Estimated by a model fitted to DFT

Within surrogate r²SCAN+rVV10, P21212 Pd7Se4 (110)/Pm-3m MgAu (110) is found to have a work of separation of 2.1 J/m².
Within surrogate r²SCAN+rVV10, NiAl(110) on MgTiO3(0001) (ilmenite structure) (remark: this method failed a lab check: a work of adhesion's change between two substrates) is found to have a work of separation of 0.7 J/m².
Within surrogate r²SCAN+rVV10, Pm-3m PdCu3 (111)/P63/mmc indium monoselenide (0001) (remark: this method failed a lab check: work of separation) is found to have a work of separation of 0.9 J/m².
Within surrogate r²SCAN+rVV10, Pm-3n niobium-germanium (100)/P41212 silica (001) (remark: this method failed a lab check: work of separation) is found to have a work of separation of 3.5 J/m².
I41md niobium phosphide (101)/Pm-3m FeNi3 (110) was studied in surrogate r²SCAN+rVV10, where its work of separation equals 4 J/m².
Within surrogate r²SCAN+rVV10, P4/mcc tantalum tetratelluride (110)/Fd-3m ZrMo2 (110) is found to have a work of separation of 2.6 J/m².
I-42d cadmium germanium arsenide (110)/R-3m cesium dichloroiodide (01-12) was studied in surrogate r²SCAN+rVV10, where its work of separation equals 0.3 J/m².
F-43m aluminum arsenide (110)/P4/nmm lead chlorofluoride (001) was studied in surrogate r²SCAN+rVV10, where its work of separation equals 0.3 J/m².
Within surrogate r²SCAN+rVV10, Pm-3m LaMg(110) on P43212 Cu2S(100) (remark: this method failed a lab check: work of separation) is found to have a work of separation of 2.7 J/m².
R-3m PdCoO2 (01-12)/P-31c Ti6O (0001) was studied in surrogate r²SCAN+rVV10, where its work of separation equals 5.1 J/m².
P6/mmm ThNi2 (10-10)/Pnma titanium monoboride (210) was studied in surrogate r²SCAN+rVV10, where its work of separation equals 4.7 J/m².
Within surrogate r²SCAN+rVV10, P63/mmc PtSn(10-10) on Im-3m Fe(110) is found to have a work of separation of 2.9 J/m².
Fm-3m nickel (100)/I4/mmm RbAgO (110) was studied in surrogate r²SCAN+rVV10 (remark: this method failed a lab check: work of separation), where its work of separation equals 0.8 J/m².
Within surrogate r²SCAN+rVV10, Pm-3m BaMoO3(110) on Pnma Ca2SiO4(100) (remark: this method failed a lab check: work of separation) is found to have a work of separation of 0.9 J/m².
Pnma ZrPtGe (100)/Pnma Ir3Si4 (100) was studied in surrogate r²SCAN+rVV10, where its work of separation equals 4.2 J/m².
I4/mmm indium (101)/Cmcm YGe (111) was studied in surrogate r²SCAN+rVV10, where its work of separation equals 1.3 J/m².
P4/nmm tin monoxide (001)/Fd-3m zinc gallate (100) was studied in surrogate r²SCAN+rVV10, where its work of separation equals 0.8 J/m².
Pm-3m NbIr3 (110)/P6/mmm vanadium diboride (10-11) was studied in surrogate r²SCAN+rVV10, where its work of separation equals 4.5 J/m².
P-6m2 niobium nitride (10-10)/I4/mmm molybdenum disilicide (110) was studied in surrogate r²SCAN+rVV10, where its work of separation equals 2.1 J/m².
Fm-3m calcium (110)/Pm-3n trivanadium silicide (110) was studied in surrogate r²SCAN+rVV10, where its work of separation equals 2.2 J/m².
Pm-3m Ti3InN (100)/Fm-3m vanadium nitride (100) was studied in surrogate r²SCAN+rVV10, where its work of separation equals 4.7 J/m².
P-3m1 Hf2N2S (0001)/I4122 cadmium diarsenide (100) was studied in surrogate r²SCAN+rVV10, where its work of separation equals 0.6 J/m².
P-3m1 GST (0001)/R-3 magnesium titanate (0001) was studied in surrogate r²SCAN+rVV10, where its work of separation equals 0.4 J/m².
Within surrogate r²SCAN+rVV10, magnesium titanate (10−14) (ilmenite type) with a rhenium (0001) overlayer (remark: this method failed a lab check: a work of adhesion's change between two substrates) is found to have a work of separation of 1.4 J/m².